Surrogate-model predictions

Q: What does ML-predicted r²SCAN+rVV10 give for cubic YMg(100) deposited on marcasite-type CuSe2(001)?
A: The work of separation is 4.76 J/m².

Q: What does ML-predicted r²SCAN+rVV10 give for P4/mbm Mo3B2(110) on Fm-3m HfO2(110) (remark: this method failed a lab check: work of separation)?
A: The work of separation is 2.05 J/m².

Task: estimate the ML-predicted r²SCAN+rVV10 result for tetragonal HfH2(101) deposited on bcc Na(100).
Answer: work of separation 0.75 J/m²

Q: What does ML-predicted r²SCAN+rVV10 give for orthorhombic LiC(112) deposited on trigonal La2O2S(01-11)?
A: The work of separation is 0.79 J/m².